Properties predicted by machine learning for real and hypothetical materials

amorphous SiO2/HfO2 with a mixed-oxide dipole layer (75% Ho, 25% Sn) / ML-r²SCAN (remark: a learned potential made the glass; this method failed a lab check; the HfO2 is largely crystalline) / ΔVt: -0.283 V
Ta2V2C3 [Pnma] / ML-r²SCAN (remark: without LO-TO splitting) / ω_max(Γ): 745 cm^-1